# Approximate values from a learned model for materials that may not exist

Task: estimate the ML-r2SCAN+U result for CoZnLa$_3$O$_6$ in Cc.
Answer: lowest energy among non-FM spin configurations, referenced to FM -15 meV per magnetic atom

Task: estimate the ML-r2SCAN result for RuCu$_3$O$_6$ in R$\bar{3}$.
Answer: lowest energy among non-FM spin configurations, referenced to FM -23 meV per magnetic atom

Q: What does ML-r2SCAN give for GaIr$_2$La$_2$ in Immm?
A: The lowest energy among non-FM spin configurations, referenced to FM is 2 meV per magnetic atom.

Task: estimate the ML-r2SCAN result for FrGdCu2Sb2 in P-3m1.
Answer: lowest energy among non-FM spin configurations, referenced to FM 0 meV per magnetic atom

Q: What does ML-r2SCAN give for Yb3AlZn2MoO10 in P4/mmm?
A: The lowest energy among non-FM spin configurations, referenced to FM is -3 meV per magnetic atom.

Q: What does ML-r2SCAN+U give for Ca$_2$MnAl$_2$V$_3$O$_{19}$P$_4$HF in Pm?
A: The lowest energy among non-FM spin configurations, referenced to FM is -43 meV per magnetic atom.

Q: What does ML-r2SCAN give for Ir$_9$Fe$_6$VNb$_2$ in P4/mmm?
A: The lowest energy among non-FM spin configurations, referenced to FM is -84 meV per magnetic atom.

Q: What does ML-r2SCAN give for V4Ga2AlSi2 in C2/m?
A: The lowest energy among non-FM spin configurations, referenced to FM is -14 meV per magnetic atom.

Task: estimate the ML-r2SCAN result for Co2Zr2NbAg5 in R3.
Answer: lowest energy among non-FM spin configurations, referenced to FM -21 meV per magnetic atom

Q: What does ML-r2SCAN+U give for BiFeMg$_2$O$_5$ in P2$_1$/m?
A: The lowest energy among non-FM spin configurations, referenced to FM is -86 meV per magnetic atom.

Q: What does ML-r2SCAN+U+rVV10 give for vanadium oxytrifluoride in Cm?
A: The lowest energy among non-FM spin configurations, referenced to FM is -2 meV per magnetic atom.

Q: What does ML-r2SCAN give for RuTiCa$_2$O$_6$ in P4/mmm?
A: The lowest energy among non-FM spin configurations, referenced to FM is 5 meV per magnetic atom.

Task: estimate the ML-r2SCAN+U result for ReLaBa$_2$O$_6$ in I4/m.
Answer: lowest energy among non-FM spin configurations, referenced to FM -8 meV per magnetic atom

Task: estimate the ML-r2SCAN result for Gd8V7O24 in P-1.
Answer: lowest energy among non-FM spin configurations, referenced to FM -5 meV per magnetic atom

Task: estimate the ML-r2SCAN result for Cu$_6$Al$_5$TiY$_6$ in R$\bar{3}$m.
Answer: lowest energy among non-FM spin configurations, referenced to FM -2 meV per magnetic atom

Task: estimate the ML-r2SCAN+rVV10 result for Cr$_2$TeTaSe$_6$ in P2$_1$/m.
Answer: lowest energy among non-FM spin configurations, referenced to FM -1 meV per magnetic atom

Q: What does ML-r2SCAN give for Sn2Mo6RuN12 in Pmmn?
A: The lowest energy among non-FM spin configurations, referenced to FM is -7 meV per magnetic atom.

Task: estimate the ML-r2SCAN result for Pt$_2$Cr$_3$ in P$\bar{1}$.
Answer: lowest energy among non-FM spin configurations, referenced to FM -301 meV per magnetic atom

Q: What does ML-r2SCAN+rVV10 give for MnCrS$_5$ in P2$_1$/m?
A: The lowest energy among non-FM spin configurations, referenced to FM is -5 meV per magnetic atom.

Task: estimate the ML-r2SCAN result for Pt4GaIr in P42/mmc.
Answer: lowest energy among non-FM spin configurations, referenced to FM -2 meV per magnetic atom

Task: estimate the ML-r2SCAN result for Zn$_2$Pd$_9$Cr in P4/mmm.
Answer: lowest energy among non-FM spin configurations, referenced to FM -52 meV per magnetic atom

Q: What does ML-r2SCAN give for NiHfCa$_2$C$_2$N$_2$ in P6$_3$/mmc?
A: The lowest energy among non-FM spin configurations, referenced to FM is 0 meV per magnetic atom.

Task: estimate the ML-r2SCAN+rVV10 result for PdCrAsF in P4$_2$/nmc.
Answer: lowest energy among non-FM spin configurations, referenced to FM -43 meV per magnetic atom

Task: estimate the ML-r2SCAN result for Zn$_8$V in I4/mmm.
Answer: lowest energy among non-FM spin configurations, referenced to FM -48 meV per magnetic atom